None of the values below was calculated or measured; each is a machine-learned estimate of what the named method would yield. Some random noise has been added.

For the pair binding energy (neutral charge states, negative if unbound) of the Pd-on-Ca substitution directly beside the Ge_Ca substitutional defect in CaF2 (Fm-3m), surrogate HSE06 yields about 1.9 eV.
As for the nearest-neighbour configuration of a single O vacancy and the Cu vacancy in cuprite Cu2O, the association energy (energy released on pairing, with all species neutral) with surrogate HSE06 comes out at about 1.9 eV.
Modelling substitutional Li on the Al site adjacent to the Al vacancy in θ-Al2O3 (remark: all defects neutral) with surrogate HSE06, one finds that the defect-defect binding energy is 2.3 eV.
Within the surrogate HSE06 approximation, the defect-defect binding energy for substitutional Au on the Ti site and an interstitial Cu atom side by side in rutile TiO2 (remark: all defects neutral) takes the value 2.42 eV.
Surrogate HSE06 | interstitial Au as a nearest neighbour of Se on the O sublattice in polar orthorhombic HfO2 | pair binding strength (energy by which the neutral pair lies below its separate neutral constituents) | 0.4 eV
The surrogate HSE06 prediction for the pair binding strength (energy by which the neutral pair lies below its separate neutral constituents) of one F atom in place of a host O atom with the Sr-on-Ge substitution as its nearest neighbour in quartz-type GeO2 is about 5.7 eV.
[surrogate HSE06] The pair stabilization energy (energy saved by combining two neutral defects into a neutral complex) for S substituting for O directly beside interstitial Ni in wurtzite ZnO is 0.25 eV.
